Output of a DFT surrogate.

ML-r2SCAN meta-GGA run on PrLuO3 perovskite, at a temperature of 300 K finished: lattice heat diffusivity = 1.09 mm²/s
ML-r2SCAN meta-GGA run on SrZrSi3O9 (P-3m1), at 300 K finished: lattice heat diffusivity = 1.90 mm²/s
ML-r2SCAN meta-GGA run on trigonal ZnMg5As4 (P-3m1, #164), at a temperature of 300 K finished: lattice heat diffusivity = 0.84 mm²/s
ML-r2SCAN meta-GGA run on monoclinic LaCu2O4 (C2/c, #15), at a temperature of 300 K finished: lattice heat diffusivity = 4.5 mm²/s
ML-r²SCAN+rVV10 run on trigonal Pr4Bi2Te9 (P3, #143), at a temperature of 300 K finished: lattice heat diffusivity = 0.59 mm²/s
ML-r2SCAN meta-GGA run on TlCSe3 (Pmm2), at 300 K finished: lattice heat diffusivity = 0.318 mm²/s
ML-r2SCAN meta-GGA run on trigonal Ca3Cu2Zn2N4 (P-3m1, #164), at a temperature of 300 K finished: lattice heat diffusivity = 3.25 mm²/s
ML-r²SCAN+rVV10 run on Al4Sb3As (I-42m), at 300 K finished: lattice heat diffusivity = 29.2 mm²/s
ML-r2SCAN meta-GGA run on rhombohedral CaIn10O16 (R3m, #160), at a temperature of 300 K finished: lattice heat diffusivity = 2.63 mm²/s
ML-r2SCAN meta-GGA run on rhombohedral Ba2AlTeO6 (R-3m, #166), at a temperature of 300 K finished: lattice heat diffusivity = 1.08 mm²/s
ML-r2SCAN meta-GGA run on Zn4Se3S (P-43m), at 300 K finished: lattice heat diffusivity = 9.5 mm²/s
ML-r2SCAN meta-GGA run on AgCo4GaSe8 (F-43m), at 300 K finished: lattice heat diffusivity = 3.72 mm²/s